Estimated by a model fitted to DFT

At the ML-r²SCAN+rVV10 level, a film of P63/mmc Hf3Al3C5(0001) on P63/mmc ZrNi3(0001) shows a work of separation of 3.3 J/m².
According to ML-r²SCAN+rVV10, a film of P-3m1 SiTe2(0001) on I41/a CaZnF4(112) (remark: this method failed a lab check: work of separation) has a work of separation of 0.3 J/m².
According to ML-r²SCAN+rVV10, a film of P63/m Nb3Te4(10-10) on Pnma CaTiO3(010) (remark: this method failed a lab check: work of separation) has a work of separation of 1 J/m².
According to ML-r²SCAN+rVV10, a film of P21/c TaON(100) on Fddd RuAl2(101) has a work of separation of 1.7 J/m².